Surrogate-model predictions

With ML-estimated r2SCAN+rVV10, we obtain for Ir(111) on GaPO4(01−12) (berlinite structure) (remark: this method failed a lab check: a work of adhesion's change between two substrates) an ideal work of separation (W_sep) of 1 J m⁻².
Calculations on a film of hexagonal NbB2(11-20) on monoclinic MoO2(10-1) with ML-estimated r2SCAN+rVV10 yield a separation work of 1.9 J m⁻².
With ML-estimated r2SCAN+rVV10, we obtain for Cmc21 Ag2GeS3(110) on P-421m BaS3(100) a separation work of 0.6 J m⁻².
Calculations on a film of orthorhombic Ru4Si3(001) on tetragonal Ba4Sb2O(001) with ML-estimated r2SCAN+rVV10 (remark: this method failed a lab check: work of separation) yield a separation work of 1.4 J m⁻².
Calculations on Pmmn TaNi3(100) on I4/mmm In(110) with ML-estimated r2SCAN+rVV10 yield a separation work of 2.6 J m⁻².
Calculations on a film of tetragonal ZrSiS(001) on orthorhombic AgCuS(010) with ML-estimated r2SCAN+rVV10 (remark: this method failed a lab check: work of separation) yield a separation work of 0.6 J m⁻².
With ML-estimated r2SCAN+rVV10, we obtain for Pnma TiB(101) on Cmce P(010) (remark: this method failed a lab check: work of separation) a separation work of 3.3 J m⁻².
With ML-estimated r2SCAN+rVV10, we obtain for Pnma TiSi(110) on I-42d AgInTe2(110) (remark: this method failed a lab check: work of separation) a separation work of 1.2 J m⁻².
Calculations on a film of cubic ScSb(100) on orthorhombic TaNi3(001) with ML-estimated r2SCAN+rVV10 yield a separation work of 2.5 J m⁻².
Calculations on Fm-3m Pt(100) on Pm-3n W(110) with ML-estimated r2SCAN+rVV10 yield a separation work of 6.3 J m⁻².
With ML-estimated r2SCAN+rVV10, we obtain for Fddd TiGe2(010) on P-3m1 MgBe2N2(0001) (remark: this method failed a lab check: work of separation) a separation work of 0.8 J m⁻².
Calculations on a film of tetragonal CaMoO4(001) on rhombohedral NaHF2(01-12) with ML-estimated r2SCAN+rVV10 yield a separation work of 0.5 J m⁻².
Calculations on a film of scheelite-type CaWO4(001) on orthorhombic TcP3(100) with ML-estimated r2SCAN+rVV10 yield a separation work of 0.3 J m⁻².
With ML-estimated r2SCAN+rVV10, we obtain for P-3m1 HfS2(0001) on Fm-3m K2Te(111) a separation work of 0.2 J m⁻².
With ML-estimated r2SCAN+rVV10, we obtain for a film of tetragonal Ta2Se(001) on full-Heusler Co2FeAl(111) a separation work of 1.8 J m⁻².
Calculations on a film of orthorhombic Ge2ON2(110) on ferroelectric orthorhombic HfO2(110) with ML-estimated r2SCAN+rVV10 yield a separation work of 2.2 J m⁻².
With ML-estimated r2SCAN+rVV10, we obtain for Fm-3m Yb(110) on R-3c PrAlO3(10-14) (remark: this method failed a lab check: work of separation) a separation work of 1.4 J m⁻².
Calculations on a film of face-centered cubic Pd(100) on orthorhombic BaZnF4(110) with ML-estimated r2SCAN+rVV10 (remark: this method failed a lab check: work of separation) yield a separation work of 0.6 J m⁻².
Calculations on a film of CuAu-type NbIr(101) on cubic Mo3Ga(100) with ML-estimated r2SCAN+rVV10 yield a separation work of 4.9 J m⁻².
With ML-estimated r2SCAN+rVV10, we obtain for I-4 Zr3Te(110) on P-6m2 NbN(10-10) a separation work of 3.8 J m⁻².
With ML-estimated r2SCAN+rVV10, we obtain for a film of anti-ThCr2Si2-type Gd2BiO2(103) on fluorite-type PtIn2(111) a separation work of 1 J m⁻².
Calculations on a film of α-W(110) on monoclinic TaAs2(20-1) with ML-estimated r2SCAN+rVV10 yield a separation work of 3.5 J m⁻².
With ML-estimated r2SCAN+rVV10, we obtain for a film of tetragonal AlInP2(001) [zincblende (100)] on double perovskite Ca3WO6(001) a separation work of 1.4 J m⁻².
With ML-estimated r2SCAN+rVV10, we obtain for the W(110)/B-terminated aluminium diboride-type MgB2(0001) interface (remark: this method has passed no lab check, and failed one on pairs that react) an ideal work of separation (W_sep) of 6.5 J m⁻².